Estimated by a model fitted to DFT

ML-r2SCAN+rVV10 gives a hexagonal Nb3Se4(10-10)/cubic CaO(100) junction (remark: this method failed a lab check: work of separation) a work of separation of 1.2 J m-2.
ML-r2SCAN+rVV10 predicts that P4/mmm NbIr(110) on P-3m1 CaI2(0001) (remark: this method failed a lab check: work of separation) has a work of separation of 0.34 J m-2.
ML-r2SCAN+rVV10 predicts that I-42d SiO2(101) on Pnma TlAgTe(001) has a work of separation of 1.78 J m-2.
ML-r2SCAN+rVV10 gives a rock-salt HoS(100)/tetragonal Ba2CaWO6(001) junction (remark: this method failed a lab check: work of separation) a work of separation of 1.3 J m-2.
ML-r2SCAN+rVV10 gives a monoclinic TaS3(10-2)/cubic V3Sb(110) junction a work of separation of 3.74 J m-2.
ML-r2SCAN+rVV10 predicts that a fcc Au(100)/zircon-type CaCrO4(101) junction (remark: this method failed a lab check: work of separation) has a work of separation of 0.6 J m-2.
ML-r2SCAN+rVV10 gives an antifluorite Ir2P(110)/tetragonal Ni2B(211) junction a work of separation of 3.93 J m-2.
ML-r2SCAN+rVV10 predicts that a hexagonal WB2(10-12)/cubic ScSb(100) junction has a work of separation of 2.13 J m-2.
ML-r2SCAN+rVV10 predicts that a cubic ScB12(110)/C15 HfMo2(110) junction has a work of separation of 5.68 J m-2.
ML-r2SCAN+rVV10 gives P63/mmc AuSn(10-11) on P4/nbm BaAl2Te4(100) (remark: this method failed a lab check: work of separation) a work of separation of 0.45 J m-2.
ML-r2SCAN+rVV10 predicts that Pm-3m MgAu(110) on Fd-3m TiW(100) [bcc (100)] has a work of separation of 2.67 J m-2.
ML-r2SCAN+rVV10 gives P6/mmm ThNi2(0001) on P63/mmc Ru(10-10) a work of separation of 4.8 J m-2.